Compound	Symmetry	System	Functional	Monoisotopic lattice thermal conductivity [W/mK]
InTeSe$_{2}$	P1	at 300 K	ML-r2SCAN+rVV10	1.0
Na$_{3}$NbAlAgTe$_{6}$	P$\bar{4}$	at 300 K	ML-r2SCAN+rVV10	0.3